Rough figures, taken from calculations and perturbed at random

According to approximate HSE06, the nearest-neighbour pair of interstitial Ga and B occupying one Ga site in wurtzite GaN (remark: the host may rearrange around B_Ga–Ga_i(-1)) has a binding energy at E_F = the conduction band's bottom of 3.74 eV.
According to approximate HSE06, the Si_Hf-V_O complex in HfZrO4 in Pc (an ordered alloy) (remark: some electrons of Si_Hf(-2) may be the host's own) has a binding energy (positive if they attract) (Si_Hf(-2) + v_O(0) → Si_Hf–v_O(-2)) of 0.94 eV.
According to approximate HSE06, the nearest-neighbour pair of Al on the Zr sublattice and the Ge_Zr substitutional defect in monoclinic ZrO2 in P21/c (remark: the host may rearrange around Al_Zr–Ge_Zr(+2); the host may rearrange around Al_Zr(+1)) has a binding energy with the Fermi level at the host's own trapped hole's level of 0.46 eV.
At the approximate HSE06 level, the Ti_Hf-Zr_Hf pair in polar orthorhombic HfO2 shows a binding energy (positive if they attract) (Fermi level at the conduction band's bottom) of -0.33 eV.
At the approximate HSE06 level, As on Ga's site next to interstitial H in zinc-blende GaAs shows a binding energy associated with As_Ga(0) + H_i(+1) → As_Ga–H_i(+1) of 1.69 eV.
At the approximate HSE06 level, the first-neighbour pair formed by Mg at a site normally held by Si and a single As atom replacing Si in α-quartz SiO2 in P3221 shows an energy lowering upon pairing, As_Si(+1) + Mg_Si(-1) → As_Si–Mg_Si(0) of 1.91 eV.
At the approximate HSE06 level, Al on In's site next to W on In's site in bixbyite In2O3 shows a binding energy (positive if they attract) (Fermi level at the conduction band's bottom) of 0.32 eV.
At the approximate HSE06 level, the C_Al-Y_Al complex in sapphire (Al2O3) shows a charge-neutral pair binding energy of 0.47 eV.